Properties predicted by machine learning for possibly hypothetical materials (not first-principles results).

With an ML model of the study of adsorption in HSE06+D4 (starting from r²SCAN's structures), we obtain for the (31-1) facet of Pd2TiTe6 (C2/m) a hydrogen adsorption energy E_ads at the HSE06-D4 level of 0.12 eV.
With ML-r²SCAN+rVV10, we obtain for CsYSnI6 (P312) a me* of 2.52 mₑ.
Calculations on CuV (Fm-3m) with ML-DFT-r2SCAN yield a K0 of 150 GPa.
Calculations on the HgxCd1−xSe (x = 0.1875)/In0.25Al0.75As0.1875Sb0.8125 heterojunction on a (001) InP substrate with ML-HSE06+SOC (remark: this method failed a lab check) yield a band offset VBM(Hg0.1875Cd0.8125Se) − VBM(In0.25Al0.75As0.1875Sb0.8125) of -1.10 eV.